Surrogate-model predictions

Task: estimate the ML-predicted r²SCAN+rVV10 result for Ru (0001)/TaSb2 (20-1).
Answer: separation work 2.96 J/m^2

Task: estimate the ML-predicted r²SCAN+rVV10 result for TiC (100)/Ru2B3 (10-10).
Answer: separation work 4.36 J/m^2

Task: estimate the ML-predicted r²SCAN+rVV10 result for Pm-3m PdCu3(110) on I-42d CuInSe2(101) (remark: this method failed a lab check: work of separation).
Answer: separation work 1.7 J/m^2

Task: estimate the ML-predicted r²SCAN+rVV10 result for Sc5Si3 (10-10)/TaSb2 (10-1).
Answer: separation work 1.96 J/m^2

Task: estimate the ML-predicted r²SCAN+rVV10 result for ZrTe (11-20)/NiSi (011).
Answer: separation work 1.92 J/m^2

Q: What does ML-predicted r²SCAN+rVV10 give for ZrB2 (11-20)/TiO2 (112) (I41/amd) (remark: this method failed a lab check: work of separation)?
A: The separation work is 1.73 J/m^2.

Q: What does ML-predicted r²SCAN+rVV10 give for Sb2S3 (100)/Ba2PbO4 (110)?
A: The separation work is 0.53 J/m^2.

Task: estimate the ML-predicted r²SCAN+rVV10 result for cubic CdS (110)/CdSnAs2 (110).
Answer: separation work 1.13 J/m^2

Q: What does ML-predicted r²SCAN+rVV10 give for Ag (100)/ZrAl3 (101)?
A: The separation work is 2.39 J/m^2.

Q: What does ML-predicted r²SCAN+rVV10 give for ZnSe (110)/InI (010)?
A: The separation work is 0.28 J/m^2.

Q: What does ML-predicted r²SCAN+rVV10 give for As2O5 (101)/InF3 (0001)?
A: The separation work is 0.56 J/m^2.

Q: What does ML-predicted r²SCAN+rVV10 give for LiPd (10-10)/CsICl2 (10-11) (remark: this method failed a lab check: work of separation)?
A: The separation work is 1.89 J/m^2.